formula & space group & method & predicted bandgap [eV] \\
\hline
AlCr$_{2}$FeO$_{8}$F$_{2}$ & P$\bar{1}$ & ML-r2SCAN+rVV10 & 1.69 \\